Mg18Ir5Rh10Au3 (I-43m), (110) surface by ML-DFT (r2SCAN) => specific surface energy 1.61 J m⁻²